According to ML-r²SCAN with hybrid band edges, 4H-SiC covered by a-Ta₀.₈Bi₀.₂O₂.₃ (remark: a learned potential made the glass; this method failed a lab check) has a conduction-band offset ΔE_c (Ta₀.₈Bi₀.₂O₂.₃ relative to 4H-SiC) of 0.25 eV.

According to ML-r²SCAN with hybrid band edges, 4H-SiC covered by a-Nb₀.₈Al₀.₂O₂.₃ (remark: a learned potential made the glass; this method failed a lab check) has a conduction-band offset ΔE_c (Nb₀.₈Al₀.₂O₂.₃ relative to 4H-SiC) of -0.16 eV.

At the ML-r²SCAN with hybrid band edges level, amorphous Hf0.9Si0.1O2 on 3C-SiC (remark: a learned potential made the glass; this method failed a lab check) shows a conduction-band offset ΔE_c (Hf₀.₉Si₀.₁O₂ relative to 3C-SiC) of 2.51 eV.

According to ML-r²SCAN with hybrid band edges, amorphous Si0.6Zr0.4O1.71P0.19 on GaN (remark: a learned potential made the glass; this method failed a lab check) has a conduction-band offset ΔE_c (Si₀.₆Zr₀.₄O₁.₇₁P₀.₁₉ relative to GaN) of 2.94 eV.